Estimated by a model fitted to DFT

With ML-HSE06, we obtain for C at a site normally held by O in the first coordination shell of Cl at an interstitial site in baddeleyite (ZrO2) a binding energy associated with C_O(-2) + Cl_i(0) → C_O–Cl_i(-2) of 0.61 eV.

With estimated HSE06, we obtain for a Cr interstitial paired with a H_i interstitial in α-quartz SiO2 a binding energy with pair and constituents neutral of 2.68 eV.

Calculations on mobile interstitial Ru, q = 0 in AlN (wurtzite) with ML-r2SCAN yield an energy barrier for diffusion (excluding formation) of 1.44 eV.

With ML-estimated HSE06, we obtain for the nearest-neighbour pair of the C-on-N substitution and one B atom in place of a host Si atom in beta-Si3N4 (remark: shallow levels aren't counted) a thermodynamic +1/0 level above the valence band of 0.72 eV.